Estimated by a model fitted to DFT

According to estimated HSE06, the (As(Si)–Ga(Hf)) defect complex in HfSiO₄ (I4₁/amd) (remark: shallow levels aren't counted) has an ε(0/-2) − Ev of 4.87 eV.
According to ML-predicted HSE06, the (Mo(B)–Si(B)) defect complex in c-BN (remark: shallow levels aren't counted) has an ε(+4/+3) − Ev of 0.3 eV.
According to estimated HSE06, C on O's site next to F on O's site in cubic Sc2O3 (Ia-3) (remark: shallow levels aren't counted) has an ε(+7/+5) − Ev of 1.92 eV.
At the surrogate HSE06 level, the (F(N)–Ti(Ga)) defect complex in GaN (remark: shallow levels aren't counted) shows an ε(+2/+1) − Ev of 2.27 eV.
According to estimated HSE06, Sc on Ti's site next to Zn on Sr's site in tetragonal SrTiO3 (I4/mcm) (remark: shallow levels aren't counted) has an ε(0/-1) − Ev of 0.47 eV.
At the ML-estimated HSE06 level, P on Ge's site next to interstitial Na in diamond-cubic Ge (Fd-3m) (remark: shallow levels aren't counted) shows an ε(+2/0) − Ev of 0.52 eV.
At the ML-estimated HSE06 level, the (Beᵢ–Crᵢ) defect complex in 2H-MoS₂ (P6₃/mmc) (remark: shallow levels aren't counted) shows an ε(+2/+1) − Ev of 0.82 eV.
According to ML-HSE06, the (Coᵢ–Cuᵢ) defect complex in MgO (remark: shallow levels aren't counted) has an ε(+1/0) − Ev of 5.49 eV.
At the ML-estimated HSE06 level, the (La(W)–Ti(W)) defect complex in 2H-WSe₂ (remark: shallow levels aren't counted) shows an ε(0/-1) − Ev of 0.31 eV.
At the estimated HSE06 level, Cd on Hf's site next to interstitial Cr in HfO2 (Pca21) (remark: shallow levels aren't counted) shows an ε(-1/-2) − Ev of 4.32 eV.
At the ML-estimated HSE06 level, C on O's site next to W on Zr's site in monoclinic ZrO2 (P21/c) (remark: shallow levels aren't counted) shows an ε(0/-1) − Ev of 4 eV.
According to ML-HSE06, the (Be(Ga)–Mnᵢ) defect complex in beta-Ga₂O₃ (remark: shallow levels aren't counted) has an ε(0/-1) − Ev of 4.17 eV.
At the ML-estimated HSE06 level, the (Be(Ca)–Zn(Ca)) defect complex in cubic CaF₂ (remark: shallow levels aren't counted) shows an ε(+1/0) − Ev of 1.45 eV.
According to ML-estimated HSE06, the (B(Y)–K(Y)) defect complex in cubic Y₂O₃ (remark: shallow levels aren't counted) has an ε(+1/0) − Ev of 0.87 eV.
At the ML-predicted HSE06 level, the (Beᵢ–Cuᵢ) defect complex in Si (remark: shallow levels aren't counted) shows an ε(+1/0) − Ev of 0.99 eV.
According to ML-predicted HSE06, the (S(O)–Fᵢ) defect complex in ZnO (remark: shallow levels aren't counted) has an ε(+1/-1) − Ev of 1.18 eV.